Formula  Symmetry  Case  Method  Surface energy γ [J m⁻²]
MoFeSi2  P21  (101) surface  ML-r2SCAN meta-GGA  2.12